Approximate values from a learned model for possibly hypothetical materials (not simulated directly).

We ran ML-HSE06 + SOC on AlAs/InAlP (In content 18.75%), (001) orientation, at the in-plane lattice constant of GaAs and found that its predicted Eg(first layer) is 1.98 eV.
When Ca3Ho2ScAl3O12 [P21] (at 300 K) is calculated with ML-DFT (r2SCAN), the coherence contribution to lattice thermal conductivity in percent is 34.4.
When BiRhF6 [R-3] is calculated with ML-DFT (r2SCAN), the highest polar LO phonon frequency is 589 1/cm.
When Ti6InAl [P-6m2] is calculated with ML-DFT (r2SCAN), the elastic anisotropy index Aᵁ is 0.39.
When CaSb4O11 [P6322, No. 182] is calculated with ML-GW (G0W0 from r2SCAN), the predicted min. direct gap (incl. SOC) is 4.20 eV.
When Mg3Se2O [I-4m2, No. 119] is calculated with ML-DD-r2SCANH with spin-orbit coupling, the Eg^dir − Eg (DD-r2SCANH) is 0.009 eV.
When InAl2P3 [Cc, No. 9] is calculated with ML-hybrid DFT (HSE06), the refractive index n is 2.81.
When the (010) Lu2Si2O7 surface [P21/c, No. 14] is calculated with ML-DFT (r2SCAN), the isotropic surface stress f (tensile positive) is 1.35 N/m.
We ran ML-DFT (r2SCAN) on Co4CuNi5 [P4/mmm, No. 123] and found that its elastic tensor component C13 is 168 GPa.
We ran ML-DFT (r2SCAN) on TaTiAl5In5Fe12 [Pmn21] and found that its bulk modulus under hydrostatic loading is 115 GPa.
We ran ML-r2SCAN+rVV10 on GaSbSe4 [C2/m, No. 12] and found that its smallest principal Drude plasma energy ħω_p is 1.24 eV.
When GaF3 [P4/mbm, No. 127] is calculated with ML-hybrid DFT (HSE06), the high-frequency polarizability α∞ is 3.21 Å³ per formula unit.